{"formula": "bilayer LaOI", "xc": "ML-r²SCAN+rVV10", "remark": "this method failed a lab check", "work of separation [J/m²]": 0.257}
{"formula": "melt-quenched amorphous Na2O-Al2O3 (molar ratio 94:6)", "xc": "ML-r²SCAN", "remark": "a learned potential made the glass", "DC dielectric constant": 8.7}
{"formula": "crystalline AlNi on amorphous Al2O3", "xc": "ML-r²SCAN", "remark": "a learned potential made the glass", "W_sep (unrelaxed) [J/m²]": 1.71}
{"formula": "Li2Cu2PuTe4", "sg": "C2/m, monoclinic", "xc": "ML-HSE", "predicted energy gap [eV]": 0.00}
{"formula": "Y2TeSe2", "sg": "Immm, orthorhombic", "xc": "ML-r²SCAN", "ε_∞ (r2SCAN)": 6.73}
{"formula": "Tl(0001) deposited on NaTaO3(120) (orthorhombic perovskite structure)", "xc": "ML-r²SCAN+rVV10 with HSE06 band edges", "φ_Bn [eV]": -0.12}
{"formula": "KCu3O2", "sg": "I4_1/acd, tetragonal", "case": "Vac_{O} (q = 0), O-rich", "xc": "ML-r²SCAN", "formation energy [eV]": 3.49}
{"formula": "Pd2PtGe", "sg": "Pnma, orthorhombic", "xc": "ML-r²SCAN", "E_f [eV/atom]": -0.39}
{"formula": "NaCuPO4", "sg": "P2_1/c, monoclinic", "xc": "ML-r²SCAN", "effective mass of electrons [mₑ]": 23.8}
{"formula": "BaNiF6(11-20) with a MnPt(110) overlayer", "xc": "ML-r²SCAN+rVV10", "remark": "this method failed a lab check", "work of separation [J/m²]": 2.14}
{"formula": "Hg2SrO3", "sg": "Cmmm", "xc": "ML-r²SCAN", "remark": "without LO-TO splitting", "maximum zone-center phonon frequency (no LO-TO splitting) [cm-1]": 612}
{"formula": "AgDyO2", "sg": "Pnma, orthorhombic", "xc": "ML-r²SCAN", "incompressibility [GPa]": 120}